Estimates, from a fitted model

# ML-estimated band gap [eV]; ML-estimated energy of formation [eV/atom]
ZrGa$_2$Se$_5$, 1.48 -1.0
Ag$_2$ZnSn$_{0.34}$Ge$_{0.66}$S$_4$, 2.28 -0.48
AsNaO5Ti, 3.34 -2.3
KPrTe$_{1.8}$S$_{0.2}$, 2.10 -1.6
Na$_{0.16}$Rb$_{1.84}$PdC$_2$ [P$\bar{3}$m1], 2.74 -0.04
Ge$_{0.04}$As$_{1.96}$Se$_5$, 1.76 -0.08
Sr$_2$Fe$_2$Te$_2$O$_{11}$, 2.28 -2.0
TmNdO3, 5.41 -3.8
Hf$_{0.94}$Gd$_{0.06}$Sb$_2$Se$_6$, 0.93 -0.64
LaTbSe$_3$, 1.50 -2.2
Al$_{0.45}$In$_{0.55}$P, 2.30 -0.51
Rb2Sr0.3Ba0.7Nb2Se11, 1.49 -1.0
Sn$_3$Sb$_2$Se$_9$, 0.99 -0.36
Be$_3$MgGeN$_4$, 4.28 -1.0
GdNaP4O12, 7.21 -2.8
Zn$_{0.995}$Cr$_{0.005}$O, 3.29 -1.8
Cd$_{0.9}$Zn$_{0.1}$S$_{0.98}$Se$_{0.02}$, 2.48 -0.8
SrMn$_{0.92}$Zn$_{0.08}$O$_3$, 2.32 -2.6
Mg$_2$VBiO$_6$, 2.94 -2.4
Ca$_4$InAgSe$_6$, 2.21 -1.6
ordered Cs$_{0.5}$K$_{1.5}$Te, 2.93 -1.2
SrMgGeSe4, 2.41 -1.2
Co$_{0.8}$Cu$_{0.2}$Cl$_2$, 2.88 -1.0
MnBiTe$_{0.05}$Se$_{0.95}$O, 0.79 -1.0